Estimated by a model fitted to DFT

Within surrogate r2SCAN+rVV10, a hexagonal CdS(112̄0)/tetragonal RuIn₃(001) junction is found to have a work of separation per unit area of 1.4 J m⁻².

a tetragonal TiSb₂(101)/tetragonal CuAl₂(110) junction was studied in surrogate r2SCAN+rVV10, where its work of separation per unit area equals 1.6 J m⁻².

P63/mmc Zr(10-10) on F-43m GaSb(100) was studied in surrogate r2SCAN+rVV10 (remark: this method failed a lab check: work of separation), where its work of separation per unit area equals 3 J m⁻².

a monoclinic TaTe₂(201̄)/bct In(101) junction was studied in surrogate r2SCAN+rVV10, where its work of separation per unit area equals 0.6 J m⁻².

P-62m CaP(10-10) on P63mc ZnO(11-20) was studied in surrogate r2SCAN+rVV10, where its work of separation per unit area equals 1.7 J m⁻².

Within surrogate r2SCAN+rVV10, a cubic AlAs(111)A/trigonal SrMg₂As₂(0001) junction is found to have a work of separation per unit area of 1 J m⁻².

a monoclinic Pd₅B₂(100)/body-centered cubic Ta(100) junction was studied in surrogate r2SCAN+rVV10, where its work of separation per unit area equals 4.7 J m⁻².

Re(0001) on RuB2(210) (ruthenium diboride structure) was studied in surrogate r2SCAN+rVV10 (remark: this method has passed no lab check, and failed one on pairs that react), where its interface separation energy equals 4.4 J m⁻².

F-43m TiNiSn(110) on I4/mcm SrS2(112) was studied in surrogate r2SCAN+rVV10, where its work of separation per unit area equals 2.3 J m⁻².

a cubic BAs(110)/monoclinic InTaO₄(010) junction was studied in surrogate r2SCAN+rVV10, where its work of separation per unit area equals 1.5 J m⁻².

a hexagonal Zr₅Si₃(0001)/rhombohedral TlBiTe₂(011̄2) junction was studied in surrogate r2SCAN+rVV10 (remark: this method failed a lab check: work of separation), where its work of separation per unit area equals 2.2 J m⁻².

Im-3m Cs(100) on P4/nmm BaZrN2(001) was studied in surrogate r2SCAN+rVV10 (remark: this method failed a lab check: work of separation), where its work of separation per unit area equals 0.2 J m⁻².

Within surrogate r2SCAN+rVV10, a monoclinic TaSe₃(001)/cubic Laves phase PrMg₂(110) junction is found to have a work of separation per unit area of 2.1 J m⁻².

a tetragonal Ta₅Si₃(211)/K2NiF4-type Ba₂ZrS₄(001) junction was studied in surrogate r2SCAN+rVV10 (remark: this method failed a lab check: work of separation), where its work of separation per unit area equals 1.3 J m⁻².

a double perovskite Ca₃WO₆(101̄)/rhombohedral YOF(0001) junction was studied in surrogate r2SCAN+rVV10, where its work of separation per unit area equals 1.1 J m⁻².

a cubic TiRu(100)/ζ-Fe2N-type W₂C(101) junction was studied in surrogate r2SCAN+rVV10, where its work of separation per unit area equals 5.6 J m⁻².

Within surrogate r2SCAN+rVV10, a tetragonal BiOCl(001)/orthorhombic AlGaN₂(100) [wurtzite (11-20)] junction is found to have a work of separation per unit area of 0.4 J m⁻².

an orthorhombic Sr₂In₂O₅(100)/matlockite-type CaHBr(001) junction was studied in surrogate r2SCAN+rVV10, where its work of separation per unit area equals 0.4 J m⁻².

Within surrogate r2SCAN+rVV10, a β-Co(111)/cubic GaSb(100) junction (remark: this method failed a lab check: work of separation) is found to have a work of separation per unit area of 2.2 J m⁻².

Within surrogate r2SCAN+rVV10, a body-centered cubic Nb(110)/B2 PrHg(100) junction is found to have a work of separation per unit area of 2.7 J m⁻².

W(110) deposited on Ta₂O₅(110) was studied in surrogate r2SCAN+rVV10 (remark: this method failed a lab check: a work of adhesion's change between two substrates), where its interface separation energy equals 1.7 J m⁻².

a cubic LaMg(100)/orthorhombic IrGe(001) junction was studied in surrogate r2SCAN+rVV10, where its work of separation per unit area equals 3.1 J m⁻².

an orthorhombic PtF₄(100)/cubic RbCl(100) junction was studied in surrogate r2SCAN+rVV10, where its work of separation per unit area equals 0.4 J m⁻².

a hexagonal NbSi₂(0001)/cubic ScPd₃(111) junction was studied in surrogate r2SCAN+rVV10, where its work of separation per unit area equals 3.8 J m⁻².